Surrogate-model predictions

According to ML-predicted HSE06, interstitial H next to interstitial Ni in rhombohedral perovskite LaAlO3 (remark: shallow levels aren't counted) has a ε(+4/+3) − E_V of 0.67 eV.

At the ML-estimated HSE06 level, Ge in place of one Si atom beside a Fe atom occupying a C site in 4H-SiC (space group P63mc) (remark: shallow levels aren't counted) shows a transition level above valence band (0/-1) of 2.05 eV.

According to ML-predicted HSE06, Zr on Si's site next to interstitial N in low quartz (SiO2) (remark: shallow levels aren't counted) has a 0/-1 level, VBM-referenced of 3.77 eV.

At the ML-predicted HSE06 level, the Sb_Ga-Sn_Ga pair in wurtzite GaN (space group P63mc) (remark: shallow levels aren't counted) shows a ε(+3/+2) above the valence band maximum of 2.84 eV.

According to estimated HSE06, B substituting for Si and one O atom in place of a host Si atom on neighbouring sites in diamond cubic Si (space group Fd-3m) (remark: shallow levels aren't counted) has a position of the +1/0 level above the VBM of 0.62 eV.

According to estimated HSE06, a single Ca atom replacing Hf with a single Ca atom replacing Hf as its nearest neighbour in monoclinic HfO2 (remark: shallow levels aren't counted) has a ε(-2/-4) above the valence band maximum of 2.04 eV.

At the surrogate HSE06 level, vanadium in an interstitial position adjacent to O-site Cl in argutite (GeO2) (remark: shallow levels aren't counted) shows a transition level above valence band (+4/+3) of 1.6 eV.

At the surrogate HSE06 level, the Na_Zn-C_i complex in zinc-blende ZnS (remark: shallow levels aren't counted) shows a ε(-1/-2) referenced to the valence band edge of 3.02 eV.

At the ML-estimated HSE06 level, a Cu_Zr substitution next to selenium on the oxygen site in ZrSiO4 (space group I41/amd) (remark: shallow levels aren't counted) shows a ε(-1/-2) above the valence band maximum of 2.94 eV.

At the estimated HSE06 level, a single Ta atom replacing Zn paired with La occupying one Zn site at nearest-neighbour distance in wurtzite ZnO (space group P63mc) (remark: shallow levels aren't counted) shows a transition level above valence band (+2/+1) of 2.42 eV.

According to ML-estimated HSE06, the Ni-on-B substitution and a single F interstitial on neighbouring sites in h-BN (space group P63/mmc) (remark: shallow levels aren't counted) has a +1/0 level, VBM-referenced of 0.61 eV.

According to ML-predicted HSE06, Fe on the Al sublattice immediately neighbouring Ga on the O sublattice in α-Al2O3 (space group R-3c) (remark: shallow levels aren't counted) has a location of ε(-2/-3) above the valence band edge of 6.86 eV.

According to ML-estimated HSE06, Cl occupying one C site as a nearest neighbour of a single Ga atom replacing C in diamond (C) (remark: shallow levels aren't counted) has a transition level for -1/-2 relative to the VBM of 4.95 eV.

At the ML-predicted HSE06 level, Mn on La's site next to Sb on La's site in hexagonal La2O3 (remark: shallow levels aren't counted) shows a transition level above valence band (-2/-4) of 4.37 eV.

At the ML-HSE06 level, one Re atom in place of a host Ce atom in the first coordination shell of F substituting for O in ceria (CeO2) (space group Fm-3m) (remark: shallow levels aren't counted) shows a transition level above valence band (+1/0) of 3.08 eV.

According to ML-predicted HSE06, the Cd_Be-I_O pair in wurtzite BeO (remark: shallow levels aren't counted) has a transition level above valence band (-1/-3) of 9.14 eV.

According to estimated HSE06, Mo in place of one In atom beside substitutional Cl on the O sublattice in bixbyite In2O3 (remark: shallow levels aren't counted) has a ε(+3/+2) above the valence band maximum of 1.8 eV.

According to surrogate HSE06, a complex of C at a site normally held by N and Mg substituting for Si at nearest-neighbour separation in beta-Si3N4 (remark: shallow levels aren't counted) has an energy of the +2/+1 transition above the valence band top of 0.76 eV.

At the ML-predicted HSE06 level, the nearest-neighbour configuration of Si occupying one Hf site and F occupying one O site in HfZrO4 (space group Pc) (an ordered alloy) (remark: shallow levels aren't counted) shows a -1/-3 thermodynamic level (from VBM) of 5.24 eV.

According to surrogate HSE06, the Cu_Mo-Te_S complex in 2H-MoS2 (remark: shallow levels aren't counted) has a transition level above valence band (-1/-2) of 0.85 eV.

At the surrogate HSE06 level, the H_i-N_i complex in rutile SnO2 (remark: shallow levels aren't counted) shows a +4/+3 level, VBM-referenced of 0.06 eV.

According to ML-predicted HSE06, Cl on O's site next to La on Ga's site in β-Ga2O3 (remark: shallow levels aren't counted) has a transition level above valence band (+2/+1) of 0.34 eV.

According to surrogate HSE06, W substituting for Sc and Na occupying one Sc site side by side in bixbyite Sc2O3 (remark: shallow levels aren't counted) has a transition level above valence band (0/-1) of 3.62 eV.

According to ML-HSE06, a complex of In in place of one Zr atom and Re substituting for Zr in monoclinic ZrO2 (remark: shallow levels aren't counted) has a ε(+1/0) − E_V of 3 eV.

According to ML-estimated HSE06, the Te_Ge-Cr_i complex in diamond-cubic Ge (remark: shallow levels aren't counted) has a +2/+1 ionization level above the VBM of 0.61 eV.

At the ML-HSE06 level, a complex of a Be atom at an interstitial site and a Cu interstitial in 2H-WSe2 (remark: shallow levels aren't counted) shows a +3/+2 level relative to the VBM of 0.45 eV.

At the surrogate HSE06 level, a complex of the Ga-on-Al substitution and the Li_i defect at nearest-neighbour separation in w-AlN (remark: shallow levels aren't counted) shows a transition level for +1/-1 relative to the VBM of 5.27 eV.

According to ML-estimated HSE06, the O_F-Zr_Ca complex in α-CaF2 (remark: shallow levels aren't counted) has a +1/0 level, VBM-referenced of 7.62 eV.

According to ML-HSE06, the first-neighbour pair formed by a single Ni atom replacing Ge and the O-on-Ge substitution in SiGe, ordered as zinc blende (the real alloy is random) (remark: shallow levels aren't counted) has a thermodynamic charge transition level (0/-1) from the valence band of 0.75 eV.

At the ML-estimated HSE06 level, Al at a Si site next to a Sn_Si substitution in Si2N2O (space group Cmc21) (remark: shallow levels aren't counted) shows a transition level above valence band (-1/-3) of 5.49 eV.

According to estimated HSE06, the Zr_Zn-H_i pair in zinc-blende ZnSe (space group F-43m) (remark: shallow levels aren't counted) has a transition level above valence band (+3/+1) of 0.65 eV.

According to ML-HSE06, As at a site normally held by Y next to the F-on-O substitution in bixbyite Y2O3 (remark: shallow levels aren't counted) has a position of the +1/-1 level above the VBM of 3.87 eV.